Estimates from a network trained on simulations for known or invented materials

Zr3RhAg3Si2 (#189); ML-DFT-r2SCAN; formation enthalpy -0.52 eV atom⁻¹
LiAlO2 (#26); ML-DFT-HSE06; formation enthalpy -2.81 eV atom⁻¹
Lu2CuNdO6 (#87); ML-r²SCAN+U+rVV10; formation enthalpy -3.04 eV atom⁻¹
C7H5O2Cl (#4); ML-DFT-r2SCAN; formation enthalpy -0.26 eV atom⁻¹